Properties predicted by machine learning

formula  functional  remark  electron barrier [eV]
Ia3̄d Y₃Al₅O₁₂(100) with a P6̄m2 MoP(0001) overlayer  ML-r2SCAN+rVV10 with HSE06 band edges  this method failed a lab check  1.90
P-31m Ta2N(0001) on Fm-3m Rb2PbCl6(111)  ML-r2SCAN+rVV10 with HSE06 band edges  this method failed a lab check  -0.45
Cmcm BaZnOS(001) with a Fd3̄m LiZn(111) overlayer  ML-r2SCAN+rVV10 with HSE06 band edges  this method failed a lab check  1.10
Immm CsS(011) with a P4/mbm Mo₃B₂(110) overlayer  ML-r2SCAN+rVV10 with HSE06 band edges  this method failed a lab check  1.89
P2₁/m V₂O₅(001) with a Fm3̄m TaC(100) overlayer  ML-r2SCAN+rVV10 with HSE06 band edges  this method failed a lab check  0.33
4H SiC(0001)A with a C2/m Pt₃Si(101̄) overlayer  ML-r2SCAN+rVV10 with HSE06 band edges  this method failed a lab check  1.87
Immm Li₂SrO₂(011) with a Fm3̄m Al(111) overlayer  ML-r2SCAN+rVV10 with HSE06 band edges  this method failed a lab check  1.97
Pm3̄m BaSnO₃(100) with a Fm3̄m Al(110) overlayer  ML-r2SCAN+rVV10 with HSE06 band edges  this method failed a lab check  -0.67
Cmcm Al₂TiO₅(011) with a Pm3̄m TbHg(110) overlayer  ML-r2SCAN+rVV10 with HSE06 band edges  this method failed a lab check; 4f levels left out  0.44
P213 RhSi(100) on P63mc BeO(10-10)  ML-r2SCAN+rVV10 with HSE06 band edges  this method failed a lab check  4.98
P63/mmc Nb2AlC(0001) on P-31m BaSb2O6(10-11)  ML-r2SCAN+rVV10 with HSE06 band edges  this method failed a lab check  0.52
I4̄2m Ag₂BaGeS₄(110) with an I4/mmm Pt₂Si(112) overlayer  ML-r2SCAN+rVV10 with HSE06 band edges  this method failed a lab check  1.16